Machine-learning estimates, not calculations

tantalum nitride (10-11) [P-62m] on 3C-Ag(111) by ML-predicted r²SCAN+rVV10 -> work of separation 1.89 J/m²